Estimates, from a fitted model

# ML-estimated shear modulus [GPa]; ML-estimated average atomic volume [Å³]; ML-estimated elastic modulus [GPa]
Ir3Sn = 100 15.3 256
Rb4Fe2S0.5O4.5 = 15 21 39.2
Eu2BeP2 [Cmc2_1] = 40 22 95
ZrMnFe = 67 15.1 172
Fe5Pb = 50 13.8 137
Hf0.59Al0.41P1.15 = 67 18.2 167
Fe1.25Al0.75O3 = 90 10.0 234
Cr2InC = 79 12.6 195
CeFeTe = 27 24 73
tellurium hexafluoride = 7.7 15.2 18.2
AlZn2 = 36 15.5 100
RbCaSm3F12 = 34 14.7 86
Zn3Ga2Si3O12 = 78 9.9 203
NaNiBr3 = 9 26 23.2
TiAu3 = 49 16.5 139
BaGd2Al2O7 = 90 12.3 227